Estimates for ideal, clean interfaces

Crystal	Method	Remark	Interfacial work of separation [J m⁻²]
P-3m1 Sc2C(0001) on R-3m RbLaSe2(0001)	estimated r²SCAN+rVV10	this method failed a lab check: work of separation	0.3
Pm-3m VIr3(100) on Cmcm V2B3(010)	estimated r²SCAN+rVV10	-	5.61
Pm-3m NbIr3(110) on P21/m TaSe3(001)	estimated r²SCAN+rVV10	-	2.46
film of ScRh3 (100) [Pm-3m] on calcium oxide (100) [Fm-3m]	estimated r²SCAN+rVV10	this method failed a lab check: work of separation	1.17
Fdd2 Au2O3(010) on Fm-3m BaF2(110)	estimated r²SCAN+rVV10	-	0.97
film of lead (100) [Fm-3m] on CaCd2Sb2 (01-11) [P-3m1]	estimated r²SCAN+rVV10	this method failed a lab check: work of separation	0.6
film of zirconium dodecaboride (110) [Fm-3m] on ruthenium dioxide (100) [P42/mnm]	estimated r²SCAN+rVV10	-	4.23
film of AlGaN2 (010) [Pmc21] [wurtzite (10-10)] on Sr4As2O (001) [I4/mmm]	estimated r²SCAN+rVV10	-	1.75
Fm-3m ZrO2(110) on P3121 AlAsO4(01-12)	estimated r²SCAN+rVV10	-	1.79
I4/mmm Sr4P2O(001) on C2/m MgV2O6(001)	estimated r²SCAN+rVV10	-	1.33
P-3m1 Co2AlSi2(11-20) on P63/mmc VP(10-10)	estimated r²SCAN+rVV10	-	2.63
Pnnm OsSb2(101) on Pn-3m SiC2N4(100)	estimated r²SCAN+rVV10	-	1.42
film of dimolybdenum nitride (101) [I41/amd] on yttrium dihydride (110) [Fm-3m]	estimated r²SCAN+rVV10	-	2.64
film of beryllium aluminate (100) [Pnma] on strontium dialuminate (100) [C2/c]	estimated r²SCAN+rVV10	-	1.9
film of hafnium diboride (10-11) [P6/mmm] on TmAu (111) [Pm-3m]	estimated r²SCAN+rVV10	-	2.84
P6/mmm CoSn(0001) on Pm-3m Cu3Au(111)	estimated r²SCAN+rVV10	-	3.39
film of Ti4O5 (101) [I4/m] on SrHg (110) [Pm-3m]	estimated r²SCAN+rVV10	-	1.74
film of MgRh2O4 (110) [Fd-3m] on aluminum antimonide (110) [F-43m]	estimated r²SCAN+rVV10	-	2.83
film of Ti2AlN (0001) [P63/mmc] on BaNbO3 (110) [Pm-3m]	estimated r²SCAN+rVV10	-	2.74
film of TaMoN (001) [P4/nmm] on zirconium monosilicide (001) [Cmcm]	estimated r²SCAN+rVV10	-	1.77
Pbcn V2C(010) on P63/mmc Cd(0001)	estimated r²SCAN+rVV10	-	2.04
film of Nb3Te4 (10-10) [P63/m] on NdCd (100) [Pm-3m]	estimated r²SCAN+rVV10	-	1.86
film of ThNi2 (0001) [P6/mmm] on yttrium orthoferrite (110) [Pnma]	estimated r²SCAN+rVV10	this method failed a lab check: work of separation	2.77
P6/mmm YB2(11-20) on F-43m InSb(110)	estimated r²SCAN+rVV10	this method failed a lab check: work of separation	1.52